Rb7Ba7La7Zn3Se15S9 [Cmcm] by ML-r2SCAN+rVV10 and r2SCAN => intensity of the strongest IR band 1080 km/mol
La₃CN₄F [Pnma, No. 62] by ML-DFT (r2SCAN) => intensity of the strongest IR band 2995 km/mol
Y₂Sc₂Au₂O₉ [Pnma, No. 62] by ML-DFT (r2SCAN) => intensity of the strongest IR band 1884 km/mol
Hf₂ZrTl₆O₉ [Cmmm, No. 65] by ML-DFT (r2SCAN) => intensity of the strongest IR band 4362 km/mol
SrFePO₅ [C2/c, No. 15] by ML-r2SCAN+U and HSE06 => intensity of the strongest IR band 1661 km/mol
La3ScO6 [P4212] by ML-DFT (r2SCAN) => intensity of the strongest IR band 1727 km/mol
CuNiTiO₄ [Imma, No. 74] by ML-r2SCAN and HSE06 => intensity of the strongest IR band 1508 km/mol
SiAsO₄ [Cm, No. 8] by ML-DFT (r2SCAN) => intensity of the strongest IR band 1058 km/mol
In₆CoO₁₂ [R3̄, No. 148] by ML-r2SCAN and HSE06 => intensity of the strongest IR band 4460 km/mol
Cs₂Na₂Ni₂GeO₆ [Pc, No. 7] by ML-r2SCAN+U and HSE06 => intensity of the strongest IR band 716 km/mol
InSe₂ [C2/m, No. 12] by ML-r2SCAN+rVV10 and r2SCAN => intensity of the strongest IR band 188 km/mol
Li₂SrMg(PO₄)₂ [P3̄, No. 147] by ML-DFT (r2SCAN) => intensity of the strongest IR band 2697 km/mol
KNdS₂ [R3̄m, No. 166] by ML-r2SCAN+rVV10 and r2SCAN => intensity of the strongest IR band 1220 km/mol
strontium gallate [Ama2, No. 40] by ML-DFT (r2SCAN) => intensity of the strongest IR band 486 km/mol
Tm₆Mo₃As₂Se₃S₁₂ [Aea2, No. 41] by ML-DFT (r2SCAN) => intensity of the strongest IR band 1220 km/mol
Sc₁₁Y₅O₂₄ [C2, No. 5] by ML-r2SCAN and HSE06 => intensity of the strongest IR band 4491 km/mol
PbZn2O3 [Cc] by ML-DFT (r2SCAN) => intensity of the strongest IR band 631 km/mol
Li₄Br₃F [Pmn2₁, No. 31] by ML-DFT (r2SCAN) => intensity of the strongest IR band 438 km/mol
ScMoO₄ [C2/c, No. 15] by ML-PBEsol+U => intensity of the strongest IR band 1516 km/mol
SrZrN2 [P422] by ML-DFT (r2SCAN) => intensity of the strongest IR band 2118 km/mol
BaSnW₂O₆ [Cmcm, No. 63] by ML-DFT (r2SCAN) => intensity of the strongest IR band 2013 km/mol
BaMgO2 [Cmcm] by ML-DFT (r2SCAN) => intensity of the strongest IR band 584 km/mol
KRbS₂ [P2₁/m, No. 11] by ML-r2SCAN+rVV10 and r2SCAN => intensity of the strongest IR band 142 km/mol
Sr₃AsN [C2/m, No. 12] by ML-r2SCAN+rVV10 and r2SCAN => intensity of the strongest IR band 1026 km/mol
AlInSi₂Se₆ [Pmmn, No. 59] by ML-r2SCAN+rVV10 and r2SCAN => intensity of the strongest IR band 697 km/mol
Ca₂TiO₄ [P3, No. 143] by ML-DFT (r2SCAN) => intensity of the strongest IR band 1087 km/mol
CaMn₂F₈ [I422, No. 97] by ML-DFT (r2SCAN) => intensity of the strongest IR band 1074 km/mol
C₆H₆FeCl₂N₂O [Pc, No. 7] by ML-r2SCAN+rVV10 and r2SCAN => intensity of the strongest IR band 417 km/mol
MgCa₂O₃ [Imm2, No. 44] by ML-DFT (r2SCAN) => intensity of the strongest IR band 867 km/mol
sodium diselenide [P6̄2m, No. 189] by ML-r2SCAN+rVV10 and r2SCAN => intensity of the strongest IR band 128 km/mol
NiCu₂O₃ [P2₁/m, No. 11] by ML-PBEsol+U => intensity of the strongest IR band 905 km/mol
Pr2SiO4(CN2) [P-1] by ML-DFT (r2SCAN) => intensity of the strongest IR band 2661 km/mol